# Learned estimates of DFT results for known or invented materials (not calculations)

With ML-r2SCAN+rVV10, we obtain for C9H8AgN5O3S2 (P21/m) an electron effective mass of 5.2 electron masses.
Calculations on the AuIn2/4H-SiC(0001) interface with ML-r2SCAN with HSE06 band edges (remark: this method failed a lab check) yield an electron barrier of 1.38 eV.
With ML-r²SCAN, we obtain for La8AuTa7O32 (P1) a bulk modulus of 138 GPa.
Calculations on amorphous La0.7Ga0.3O1.5/Si with ML-r2SCAN with hybrid band edges (remark: a learned potential made the glass; this method failed a lab check) yield an electron barrier of 1.61 eV.
With ML-r²SCAN, we obtain for the TaSi2/α-Ga2O3(11-20) interface an interface energy of -0.43 J/m².
With ML-r2SCAN+rVV10, quasi-harmonic to first order, we obtain for Na3TaSn6As3P5 (Ibam) a mean linear thermal expansion at 300 K by r2SCAN of 15.6 10⁻⁶/K.
With ML-r2SCAN+rVV10, we obtain for the Pt_Se + Se_Pt antisite pair in platinum diselenide (Pbca) (charge: 0) an energy to exchange two nearby atoms of 2.57 eV.
With ML-HSE06 with spin–orbit coupling, we obtain for the interface of In0.625Ga0.375P with ZnS0.625Te0.375, (001) orientation, at the in-plane lattice constant of GaP (remark: this method failed a lab check) an electron barrier from the first layer into the second of 0.24 eV.
Calculations on Ag3CrF6 (R-3c) with ML-r2SCAN+U (remark: without LO-TO splitting) yield a highest zone-center phonon of 539 cm⁻¹.
Calculations on AuPb2 on ZnO(000-1) with ML-r²SCAN yield an interface energy of 0.92 J/m².
Calculations on Al on Hf's site in HfNb2O7 (Pa-3) with ML-r2SCAN with HSE06 band edges (remark: further charges may be stable) yield a transition level above valence band (0/-1) of 1.38 eV.
With ML-r²SCAN, we obtain for a film of crystalline AgIr on amorphous ZrO2 (remark: a learned potential made the glass; this method failed a lab check) an effective work function of 4.53 eV.
Calculations on cobalt-germanium-nitrogen glass (32 at.% Co, 53 at.% Ge and 15 at.% N) with ML-r²SCAN (remark: a learned potential made the glass) yield a density of 6.53 g/cm³.
With ML-r²SCAN, we obtain for K2Al2P2O9 (P-1) a hole mass of 10.0 m_e.
Calculations on Ti3MoZn2 (P-3m1) with ML-r2SCAN, from the Fermi surface yield a mean plasma frequency of 2.57 eV.
Calculations on a neutral vacancy on the Au sublattice in LuAu2Pb (Fm-3m) (μ_Au at the Au-rich limit) with ML-r²SCAN yield a formation energy of 0.41 eV.
With ML-HSE06 with spin–orbit coupling, we obtain for GaAs0.6875P0.3125/GaAs0.125P0.875 on GaAs(001) (remark: this method failed a lab check) a hole barrier from the first layer into the second of 0.14 eV.
Calculations on Gd2Ni2O5 (Pna21) with ML-r2SCAN+U yield a hole mass of 5.7 m_e.
Calculations on PtSn15Te16 (Im-3m) with ML-r2SCAN+rVV10 yield a formation energy of -0.25 eV per atom.
With ML-r2SCAN and r2SCAN+rVV10, we obtain for K2HgSnS4 (C2) a static dielectric constant of 9.9.
With ML-r²SCAN, we obtain for the (111) facet of niobium phosphide (Pnma) a surface energy of 1.87 J/m².
With ML-r²SCAN, we obtain for CaIrAsO6 (P-31c) a shear modulus of 56 GPa.
With ML-r2SCAN with HSE06 band edges, we obtain for Fe3Pt on Si(110), with segregated Hf (remark: this method failed a lab check) an electron barrier of 0.50 eV.
With ML-r²SCAN, we obtain for KZnGaP2 (P2/c) (at 300 K) an isotopically pure lattice thermal conductivity of 3.15 W/(m K).